At the ML-r2SCAN+rVV10 level, pyrite-type PdSb2(100)/tetragonal Sm2O2Te(102) (remark: this method failed a lab check) shows a work of separation of 0.61 J/m². According to ML-r2SCAN meta-GGA, a TiTl electrode on a-HfSiO4, interfacial oxygen 2 nm⁻² (remark: a learned potential made the glass) has a unrelaxed work of separation of 1.20 J/m².